ML-r2SCAN on a learned potential's paths gives Te migration by the vacancy mechanism in Ti2Zn2Si5Te4O12 [R3m] (charge: -2, path: the easiest) a diffusion energy barrier of 1.38 eV.

ML-r2SCAN+rVV10 on a learned potential's paths gives Ba diffusing interstitially in barium tin oxide (Ba3SnO) [C222_1] (ion charge: 2, path: the easiest) a diffusion energy barrier of 0.11 eV.

ML-r2SCAN+rVV10 on a learned potential's paths predicts that Bi vacancy migration in BiK3SbS12 [Pca2_1] (ion charge: 3, path: the easiest) has a diffusion energy barrier of 1.21 eV.

ML-r2SCAN on a learned potential's paths gives O vacancy migration in C21H36O8 [P1] (ion charge: -2, path: the easiest) a diffusion energy barrier of 1.10 eV.

ML-HSE06 on a learned potential's paths gives Er migration by the vacancy mechanism in ErTaO4 [P2/c] (charge: 3, path: the easiest) a diffusion energy barrier of 2.62 eV.

ML-r2SCAN+rVV10 on a learned potential's paths gives Cu migration by the interstitial mechanism in BaCuScTe2Se [Cmcm] (charge: 1, path: the easiest) a diffusion energy barrier of 0.47 eV.

ML-HSE06 on a learned potential's paths gives Rb diffusing interstitially in CaRbP3O9 [P-6c2] (ion charge: 1, path: the easiest) a diffusion energy barrier of 1.16 eV.

ML-r2SCAN on a learned potential's paths gives O vacancy migration in cesium indium oxide (CsInO2) [P6_3/mmc] (ion charge: -2, path: the easiest) a diffusion energy barrier of 0.77 eV.